Fm-3m NiO(100) on Pnnm CaBr2(010) / ML-r2SCAN+rVV10 with HSE06 band edges / VBO (NiO relative to CaBr₂) 1.99 eV
solid solution of lead in palladium at a temperature of 400 K / ML-r2SCAN meta-GGA / grain-boundary segregation free energy ΔG_seg -0.38 eV
Ga₅Zn₄Al₃Ce₃ (space group P6₃/mmc, No. 194) / ML-r2SCAN meta-GGA / compression modulus 77 GPa
OsNi (space group C2/m, No. 12) / ML-r2SCAN meta-GGA / compression modulus 310 GPa
AlSb/Al₀.₀₆₂₅Ga₀.₉₃₇₅P₀.₁₂₅Sb₀.₈₇₅ heterojunction, coherently strained to (001)-oriented In₀.₃₁₂₅Ga₀.₆₈₇₅Sb / ML-HSE06 + spin-orbit coupling (remark: this method failed a lab check) / VBO (AlSb relative to Al₀.₀₆₂₅Ga₀.₉₃₇₅P₀.₁₂₅Sb₀.₈₇₅) -0.47 eV
Tm₃P₂ (space group R3̄m, No. 166) / ML-r2SCAN+D4 / modulus of rigidity 43.4 GPa
Se20H18Fe3Br4O18 (space group P-1) / ML-r2SCAN+rVV10 / conduction-band effective mass 8.2 mₑ
Ir(111)/SiC(101̄0) (4H structure) interface / ML-r2SCAN+rVV10 (remark: this method failed a lab check) / reversible work per unit area to separate the interface into two free surfaces 3.65 J/m2
orthorhombic ScAlN₂(110) [wurtzite (10-10)] on top of cubic CdTe(110) / ML-r2SCAN+rVV10 with HSE06 band edges / VBO (ScAlN₂ relative to CdTe) -0.91 eV
GaFe₄LiO₈ (space group F4̄3m, No. 216) / ML-r2SCAN+U / compression modulus 171 GPa
InₓAl₁₋ₓAs (x = 0.8125)/In₀.₄₃₇₅Al₀.₁₈₇₅Ga₀.₃₇₅As₀.₅Sb₀.₅ heterojunction, coherently strained to (001)-oriented InP / ML-HSE06 + spin-orbit coupling (remark: this method failed a lab check) / CBO (In₀.₄₃₇₅Al₀.₁₈₇₅Ga₀.₃₇₅As₀.₅Sb₀.₅ relative to In₀.₈₁₂₅Al₀.₁₈₇₅As) 0.41 eV
Ga₅C₃N (space group P6₃mc, No. 186), (101̄0) slab, from the bulk band edges / ML-HSE06 hybrid DFT / ionization potential (IP) 4.50 eV